Surrogate-model predictions

Task: estimate the ML-HSE06 result for Ge on the Zr sublattice in the first coordination shell of Al occupying one Hf site in Hf0.5Zr0.5O2 in hafnia's polar orthorhombic form, with Hf and Zr in alternate (001) planes.
Answer: binding energy (positive if they attract) (between neutral defects) 0.36 eV

Q: What does estimated HSE06 give for the Na interstitial and the P-on-Si substitution on neighbouring sites in diamond cubic Si?
A: The binding energy of the 0 complex is 0.07 eV.